Crystal	Space group	Theory	Young's modulus [GPa]
Sr2CaAsN	P4/mmm	ML-r2SCAN+rVV10	114
Ag3VSe4	P31m	ML-PBEsol	19.1
ordered Cd0.75Mg0.25S	P-43m	ML-r2SCAN	48.7
RuB	Pnma	ML-PBEsol	410
Y6Ga3Se2S	P4/mmm	ML-r2SCAN+rVV10	110
MnCuZnP2	P4_2/nmc	ML-r2SCAN+rVV10	100
Cr10Fe5Co9	I-4m2	ML-r2SCAN	243
Ni6GeS2	I-4m2	ML-r2SCAN	158
Zn3Tc2Ca	P4/mmm	ML-r2SCAN	115
Cs3Cu5Mg3F24	Cm	ML-r2SCAN+U	69
Ba6RhPtAu	P4mm	ML-r2SCAN	22.5
Sc2Cu3Zn2	C2/m	ML-r2SCAN	95
Mn2Co3O8	P6_3mc	ML-r2SCAN+U	242
C5H9N2LiO6	P-1	ML-r2SCAN+rVV10	23.4
Hf2ZnSb	P2_1/m	ML-r2SCAN	165
Mo2NiSi	Immm	ML-r2SCAN	317
La10Ti4Sn5O30	P-1	ML-r2SCAN	165
ScNi4P2	Amm2	ML-r2SCAN	212
Sc3V4Ga5Co11Rh2	Amm2	ML-r2SCAN	217
Sr4ScY	P4/mmm	ML-r2SCAN	26.1
ordered NbW0.75Mo0.25	Pmmm	ML-r2SCAN	214
AcLa2Ti2GeN3	I4mm	ML-r2SCAN	140
Zr3CoAl2C	Fd-3m	ML-r2SCAN	260
Mn10V3Ga3Ni4	I4/mmm	ML-r2SCAN	177